Approximate values from a learned model (not simulated directly)

| compound | symmetry | case | method | remark | result |
|---|---|---|---|---|---|
| AlLiBi2SnS5 | No. 160 | - | ML-r²SCAN+rVV10 | - | formation energy -0.76 eV per atom |
| Fm-3m SrTe(100) on Fddd Sc2S3(001) | - | - | ML-r²SCAN+rVV10 with HSE06 band edges | - | valence offset (film less substrate) 0.84 eV |
| Rh28H46Mn | No. 148 | - | ML-r²SCAN+rVV10 | - | formation energy -0.08 eV per atom |
| interface of InGaP (18.75% In) with In0.125Al0.875As0.8125P0.1875, coherently strained to (001)-oriented GaAs | - | - | ML-HSE06 + spin-orbit coupling | this method failed a lab check | electron barrier from the first layer into the second -0.09 eV |
| Ta5B6 on H-terminated diamond(110) | - | - | ML-r²SCAN with HSE06 band edges | this method failed a lab check | electron barrier 4.91 eV |
| non-crystalline Ge0.18As0.11Te0.29Se0.42 | - | - | ML-HSE06 | a learned potential made the glass | estimated gap without tail states 1.78 eV |
| PtCs2O3 | Immm | Cr on Pt's site, in the growth that favours it most | ML-r²SCAN with HSE06 band edges | further charges may be stable | formation energy with Fermi level in mid gap 1.99 eV |
| lanthanum tungsten oxide La2WO6 | No. 19 | (0 0 1) face, from the bulk band edges | ML-r2SCAN | - | ionization energy 5.84 eV |
| interface of In0.1875Al0.8125As0.5625Sb0.4375 with CdMgSe (12.5% Cd), coherently strained to (001)-oriented InP | - | - | ML-HSE06 + spin-orbit coupling | this method failed a lab check | hole barrier from the first layer into the second 1.87 eV |
| copper tantalum oxide Cu2Ta4O11 | No. 15 | substitutional Cl on the O site (ClO) | an ML model of the study of a defect (r²SCAN, against HSE06's band edges, with one trapped carrier's self-interaction removed) | further charges may be stable | defect's formation energy in mid-gap, under the growth that favours it 2.42 eV |
| In0.3125Al0.6875P/Al0.75Ga0.25As0.9375Sb0.0625 on AlAs(001) | - | - | ML-HSE06 + spin-orbit coupling | this method failed a lab check | electron barrier from the first layer into the second 0.27 eV |
| elemental antimony | No. 166 | dilute In impurity | ML-r²SCAN+rVV10 | - | heat of solution from its element 0.12 eV |
| barium hexafluoroarsenate | No. 2 | - | ML-r2SCAN | - | mean lattice thermal conductivity with one isotope of each element at 300 K by the Boltzmann equation in r2SCAN 0.90 W/(m K) |
| LiIn3P2S2 | No. 115 | P antisite on the In site (PIn) | ML-HSE06 | further charges may be stable | transition level above valence band (0/-1) 1.87 eV |
| K3Ta3Si2O13 | No. 189 | neutral Si vacancy (VSi), at the Si-rich extreme | ML-r2SCAN | - | formation energy 12.75 eV |
| CaIn2GeP4 | No. 121 | - | ML-r²SCAN+rVV10 | - | shear modulus 16.1 GPa |
| monolayer PdSe2/Cu(100) | - | - | ML-r²SCAN+rVV10 | - | unrelaxed work of separation 2.01 J/m² |
| interface of CaZrO3 with SrGeO3, coherently strained to (001)-oriented SrSnO3 | - | - | an ML model of a dielectric-dependent hybrid + spin-orbit coupling | this method failed a lab check | electron barrier from the first layer into the second -3.44 eV |
| V-Rh-Ir compound VRh5Ir6 | No. 71 | (0 1 1) face | ML-r2SCAN | - | adsorption energy of NH3 by r2SCAN -1.27 eV |
| V2C deposited on AlN(000-1) | - | - | ML-r²SCAN with HSE06 band edges | this method failed a lab check | electron barrier 2.30 eV |
| strontium vanadium oxide Sr6VO8 | No. 225 | - | ML-HSE06 | - | estimated band gap 2.65 eV |
| Pd(001)/ThO2(110) (fluorite type) | - | - | ML-r²SCAN+rVV10 with HSE06 band edges | - | electron barrier 3.66 eV |
| yttrium nickel germanide YNi3Ge2 | No. 12 | - | ML-PBEsol | - | phonon-limited resistivity at 300 K 43.0 μΩ cm |
| Ca-Ir-Cu compound CaIr2Cu9 | No. 166 | (Ca_Ir + Ir_Ca) defect complex, charge: 0 | ML-r2SCAN | - | energy to exchange two nearby atoms 1.85 eV |